Estimates for ideal, clean interfaces

When the stannite Ag2ZnSnS4(110)/orthorhombic SiSe2(110) interface is calculated with surrogate r2SCAN+rVV10, the work of separation is 0.3 J/m².

When the tetragonal Pd4S(100)/monoclinic ZrO2(11-1) interface is calculated with surrogate r2SCAN+rVV10 (remark: this method failed a lab check: work of separation), the work of separation is 1.3 J/m².

We ran surrogate r2SCAN+rVV10 on the cubic Lu2Ti2O7(110)/cubic TiNiSn(110) interface and found that its work of separation is 1.4 J/m².

When the tetragonal InGaP2(001) [zincblende (100)]/cubic MgSe(100) interface is calculated with surrogate r2SCAN+rVV10, the work of separation is 0.9 J/m².

When the hcp Tl(10-11)/bcc Nb(110) interface is calculated with surrogate r2SCAN+rVV10, the work of separation is 2 J/m².

We ran surrogate r2SCAN+rVV10 on the tetragonal MoO2(100)/orthorhombic PtGe(001) interface and found that its work of separation is 0.9 J/m².

We ran surrogate r2SCAN+rVV10 on the tetragonal Zr2Ni(110)/hexagonal Hf(10-10) interface and found that its work of separation is 3.5 J/m².

We ran surrogate r2SCAN+rVV10 on Zr(0001)/anti-CdI2-type Ta2C(01−12) (remark: this method has passed no lab check, and failed one on pairs that react) and found that its work of separation is 4 J/m².

When the hexagonal LiPd(10-11)/fcc Rh(100) interface is calculated with surrogate r2SCAN+rVV10, the work of separation is 3.6 J/m².

When the TaN(10-11) (P-6m2)/cubic ZnS(100) interface is calculated with surrogate r2SCAN+rVV10 (remark: this method failed a lab check: work of separation), the work of separation is 2.7 J/m².

When Fd-3m ZrMo2(100) on R-3 BaSnF6(10-10) is calculated with surrogate r2SCAN+rVV10 (remark: this method failed a lab check: work of separation), the work of separation is 2.1 J/m².

When the rhombohedral Bi(0001)/tetragonal AlGaAs2(100) [zincblende (110)] interface is calculated with surrogate r2SCAN+rVV10 (remark: this method failed a lab check: work of separation), the work of separation is 0.4 J/m².

When the cubic Pd3Sn(110)/pyrite-type CuS2(100) interface is calculated with surrogate r2SCAN+rVV10, the work of separation is 1.7 J/m².

We ran surrogate r2SCAN+rVV10 on the hexagonal Ta5N6(0001)/orthorhombic TcP3(100) interface (remark: this method failed a lab check: work of separation) and found that its work of separation is 2.6 J/m².

When the hexagonal WB2(10-12)/orthorhombic CaH2(011) interface is calculated with surrogate r2SCAN+rVV10 (remark: this method failed a lab check: work of separation), the work of separation is 1.7 J/m².

When the oP10-CrB4(100)/orthorhombic PtGe2(110) interface is calculated with surrogate r2SCAN+rVV10, the work of separation is 3.1 J/m².

When the TaN(10-10) (P-6m2)/rhombohedral AlF3(0001) interface is calculated with surrogate r2SCAN+rVV10 (remark: this method failed a lab check: work of separation), the work of separation is 0.8 J/m².

We ran surrogate r2SCAN+rVV10 on Pm-3m ThRh3(111) on Pnma SrZnO2(001) (remark: this method failed a lab check: work of separation) and found that its work of separation is 1.9 J/m².

We ran surrogate r2SCAN+rVV10 on the cubic AlAs(110)/rhombohedral RbSmSe2(10-11) interface and found that its work of separation is 0.3 J/m².

When the orthorhombic Sr3P4(100)/orthorhombic Sr3Sn2O7(100) interface is calculated with surrogate r2SCAN+rVV10, the work of separation is 0.6 J/m².

When the orthorhombic FeAl3Si2(110)/orthorhombic BaPd(010) interface is calculated with surrogate r2SCAN+rVV10, the work of separation is 1.8 J/m².

We ran surrogate r2SCAN+rVV10 on the cubic Cu3Au(111)/CsCl-type NdCd(110) interface and found that its work of separation is 2.4 J/m².

When Fm-3m Ag(111) on Fm-3m RbBr(100) is calculated with surrogate r2SCAN+rVV10 (remark: this method failed a lab check: work of separation), the work of separation is 0.3 J/m².

When Im-3m W(110) on P63mc CdSe(10-10) is calculated with surrogate r2SCAN+rVV10 (remark: this method failed a lab check: work of separation), the work of separation is 1.8 J/m².